# Predictions of a model fitted to DFT for possibly hypothetical materials

When Ni2Mg2Si in P-3m1 is calculated with ML-DFT (r2SCAN), the E_form is -0.36 eV/atom.

We ran ML-DFT (r2SCAN) on Ac2AlGaO6 in No. 14 and found that its E_form is -3.28 eV/atom.

We ran ML-DFT (r2SCAN) on Ca2LiMg3 in No. 194 and found that its E_form is -0.06 eV/atom.

We ran ML-DFT (r2SCAN) on C5Ni6Zn in No. 189 and found that its E_form is 0.15 eV/atom.

We ran ML-r²SCAN+rVV10 on NbSbO5 in C2/c and found that its E_form is -2.23 eV/atom.

We ran ML-DFT (r2SCAN) on FeLaN2Y in No. 115 and found that its E_form is -1.19 eV/atom.

When C22H24N4O8 in No. 2 is calculated with ML-r²SCAN+rVV10, the E_form is -0.28 eV/atom.

When AcBBaS4 in No. 11 is calculated with ML-r²SCAN+D4, the E_form is -1.89 eV/atom.

We ran ML-r²SCAN+U on Al2Ca3MoO8 in No. 164 and found that its E_form is -3.05 eV/atom.

When Fe8O48SiTe8Y7 in No. 1 is calculated with ML-r²SCAN+U, the E_form is -2.12 eV/atom.

When Au8RuBi7F48 in P-1 is calculated with ML-r²SCAN+rVV10, the E_form is -1.87 eV/atom.

When C16H24N6O22 in No. 2 is calculated with ML-DFT (r2SCAN), the E_form is -0.66 eV/atom.